Surrogate-model predictions

Compound & Symmetry & Case & Theory & Remark & Result \\
\hline
SiGe, ordered as zinc blende (the real alloy is random) & - & diffusing Cd interstitials carrying total charge +2 & surrogate HSE06 & - & migration energy 0.68 eV \\
β-Ga2O3 & - & Ag on Ga's site next to P on Ga's site & ML-predicted HSE06 & - & stabilization energy of the pair in Ag_Ga(-1) + P_Ga(+2) → Ag_Ga–P_Ga(+1) 1.28 eV \\
cubic In2O3 & - & N occupying one O site directly beside a single Mn atom replacing In & ML-estimated HSE06 & - & binding energy in the neutral charge state 0.48 eV \\
Hf0.5Zr0.5O2 in hafnia's polar orthorhombic form, with Hf and Zr in alternate (001) planes & - & Al_Hf-V_O complex & ML-estimated HSE06 & - & binding energy of the +1 complex 1.21 eV \\
monoclinic HfO2 & - & Ca on Hf's site next to interstitial N & surrogate HSE06 & - & energy lowering upon pairing, Ca_Hf(-2) + N_i(+1) → Ca_Hf–N_i(-1) 1.2 eV \\
α-Al2O3 & R-3c & Sn at a site normally held by Al paired with F substituting for O at nearest-neighbour distance & surrogate HSE06 & shallow levels aren't counted & ε(-2/-4) − E_V 8.02 eV \\
Ge & Fd-3m & substitutional Br on the Ge sublattice diffusing with a Ge vacancy [-2], diamond-cubic & estimated r2SCAN & - & rate-limiting migration barrier 1.22 eV \\
BeO & P63mc & As migration by the interstitial mechanism, wurtzite, charge +5 & ML-predicted r2SCAN & - & migration energy 3.42 eV \\
BAs & F-43m & mobile interstitial Lu with charge +3, zinc-blende & ML-estimated HSE06 & - & energy barrier for diffusion (excluding formation) 2.79 eV \\
rutile TiO2 & P42/mnm & vacancy of Ti next to interstitial vanadium (V, which isn't a vacancy) & estimated DFT-HSE06 & shallow levels aren't counted & charge-state transition level (2+/−) referenced to the VBM 0.91 eV \\
GeO2 & P3121 & Pd migration by the interstitial mechanism, α-quartz, charge +1 & ML-estimated r2SCAN & - & migration barrier 0.51 eV \\
monoclinic ZrO2 & - & substitutional F on the O site immediately neighbouring As on the O sublattice & estimated HSE06 & shallow levels aren't counted & +2/0 charge-state transition energy above the VBM 2.27 eV \\